Estimated by a model fitted to DFT

## Fm-3m Co2FeAl(110) on I-43d Sc4C3(110)
surrogate r2SCAN+rVV10 results
remark: this method failed a lab check: work of separation
work of separation (WoS): 2.95 J m⁻²

## Pnma LaInO3(100) deposited on P63/mmc LaSeF(10-12)
surrogate r2SCAN+rVV10 results
work of separation (WoS): 1.72 J m⁻²

## Im-3m V(111) on I41/amd CaCrO4(101)
surrogate r2SCAN+rVV10 results
remark: this method failed a lab check: work of separation
work of separation (WoS): 3.58 J m⁻²

## Fm-3m Co2MnSn(110) deposited on Pa-3 PdAs2(110)
surrogate r2SCAN+rVV10 results
work of separation (WoS): 2.71 J m⁻²

## Ibam Ba2ZnAs2(010) deposited on Pm-3m BaZrO3(100)
surrogate r2SCAN+rVV10 results
work of separation (WoS): 0.73 J m⁻²

## I4/mmm HfH2(112) deposited on I41md TaP(103)
surrogate r2SCAN+rVV10 results
work of separation (WoS): 2.62 J m⁻²

## Im-3m Ra(110) deposited on Pa-3 PtAs2(110)
surrogate r2SCAN+rVV10 results
remark: this method failed a lab check: work of separation
work of separation (WoS): 2.12 J m⁻²

## P63/mmc NiSb(10-11) on Cmce LaOS(111)
surrogate r2SCAN+rVV10 results
remark: this method failed a lab check: work of separation
work of separation (WoS): 1.23 J m⁻²

## Cmcm ZrSi2(021) on Fm-3m Pt(110)
surrogate r2SCAN+rVV10 results
work of separation (WoS): 4.98 J m⁻²

## Fm-3m La(111) deposited on P-4m2 InGaSb2(112) [zincblende (110)]
surrogate r2SCAN+rVV10 results
remark: this method failed a lab check: work of separation
work of separation (WoS): 2.06 J m⁻²

## Cmcm Y3Ge4(001) deposited on F-43m InSb(110)
surrogate r2SCAN+rVV10 results
remark: this method failed a lab check: work of separation
work of separation (WoS): 1.06 J m⁻²

## P6/mmm NbB2(0001) deposited on Pnnm InS(100)
surrogate r2SCAN+rVV10 results
remark: this method failed a lab check: work of separation
work of separation (WoS): 2.92 J m⁻²

## Pm-3m CuAu3(110) deposited on P-4m2 AlGaAs2(112) [zincblende (110)]
surrogate r2SCAN+rVV10 results
remark: this method failed a lab check: work of separation
work of separation (WoS): 1.75 J m⁻²

## Fm-3m LaSe(100) deposited on Pm-3m CoAl(100)
surrogate r2SCAN+rVV10 results
work of separation (WoS): 3.08 J m⁻²

## I4/mmm Pt2Si(100) on Pm-3m HoHg(100)
surrogate r2SCAN+rVV10 results
work of separation (WoS): 3.72 J m⁻²

## Pm-3m TiRu(110) on I-42d CuGaS2(110)
surrogate r2SCAN+rVV10 results
remark: this method failed a lab check: work of separation
work of separation (WoS): 2.49 J m⁻²

## Fm-3m Co2MnSi(111) on P-3m1 Ni2In3(10-10)
surrogate r2SCAN+rVV10 results
work of separation (WoS): 3.42 J m⁻²

## Pnma TiSi(210) on P42/n Nb3Si(100)
surrogate r2SCAN+rVV10 results
work of separation (WoS): 3.58 J m⁻²

## I4/mcm Hf2Si(001) deposited on Fm-3m CdF2(111)
surrogate r2SCAN+rVV10 results
remark: this method failed a lab check: work of separation
work of separation (WoS): 2.7 J m⁻²

## Cmcm Hf3AlN(001) on Fm-3m PbTe(100)
surrogate r2SCAN+rVV10 results
remark: this method failed a lab check: work of separation
work of separation (WoS): 1.8 J m⁻²

## Fm-3m NbC(100) deposited on Fm-3m YP(100)
surrogate r2SCAN+rVV10 results
work of separation (WoS): 1.07 J m⁻²

## P63/mcm Y5Si3(0001) deposited on P4/mbm YB4(100)
surrogate r2SCAN+rVV10 results
work of separation (WoS): 3.16 J m⁻²

## P4/mmm NbIr(110) deposited on Pnma PdGe(101)
surrogate r2SCAN+rVV10 results
work of separation (WoS): 3.52 J m⁻²

## Fm-3m YSe(100) deposited on Fm-3m Yb(110)
surrogate r2SCAN+rVV10 results
work of separation (WoS): 0.9 J m⁻²